# Properties predicted by machine learning for known or invented materials (not simulated directly)

Cr(BH4N2S)2(SBN)2 [P-1] by ML-r2SCAN+rVV10 -> highest longitudinal phonon frequency at gamma 3507 cm-1